As4 Ca1 La1 Os2 Ru2 (C222) / ML-r²SCAN / shear elastic modulus: 50 GPa
Ga2 Sb1 Sc5 (Cmcm), neutral missing Sb atom, Sb-rich / ML-r²SCAN / defect formation energy: 4.30 eV
Cl10 Ru1 S6 Zn10 (P4/m) / ML-r²SCAN+rVV10 / effective mass of a hole (m*_h): 7.7 m_0
Li2ZrN2 (P-3m1), (0001) surface / ML-r²SCAN / IP: 2.35 eV